Estimated by a model fitted to DFT

{"compound": "AlTi4N3(0001) grown on SiC(111)A (F-43m)", "method": "ML-estimated r²SCAN+rVV10", "remark": "this method failed a lab check: work of separation", "work of separation per unit area [J m-2]": 5.3}
{"compound": "P4/mmm NbIr(101) on Fd-3m ScNi2(111)", "method": "ML-estimated r²SCAN+rVV10", "work of separation per unit area [J m-2]": 4.6}